Values estimated by a neural network for materials that may not exist:

Q: What does ML-r2SCAN+rVV10 give for TlNdSe₂ (R3̄m, #166)?
A: The mh is 0.288 mₑ.

Q: What does ML-r2SCAN+rVV10 with HSE06 band edges give for cubic GaAs(110)/tetragonal Cs₂HgO₂(101)?
A: The valence band offset of GaAs with respect to Cs₂HgO₂ is -0.39 eV.

Task: estimate the ML-r2SCAN+rVV10 result for P63/mmc Tl(0001) on P63/mmc RhTe(10-10) (remark: this method failed a lab check).
Answer: interfacial work of separation 1.00 J m-2

Task: estimate the ML-HSE result for the point defect Co_Ti in indium titanate (Pnma, #62) (remark: further charges may be stable).
Answer: acceptor level (0/1-) above Ev 1.45 eV

Q: What does ML-r2SCAN+rVV10 give for Al₃Sc(111) on polar orthorhombic hafnia-structured ZrO₂(110) (remark: this method failed a lab check)?
A: The interfacial work of separation is 1.53 J m-2.

Task: estimate the ML-r2SCAN+rVV10 result for tetragonal MgF₂(101) on top of cubic ScPt(111) (remark: this method failed a lab check).
Answer: interfacial work of separation 1.10 J m-2

Task: estimate the ML-r²SCAN result for Hf₃TiRh₂(102) surface (P4/mmm, #123).
Answer: surface formation energy 1.98 J m-2

Q: What does ML-r2SCAN+rVV10 with HSE06 band edges give for C2/m Sb2AsS2(20-1) on P-4m2 CdZnTe2(100) [zincblende (110)], fit 3?
A: The valence band offset of Sb₂AsS₂ with respect to CdZnTe₂ is 0.76 eV.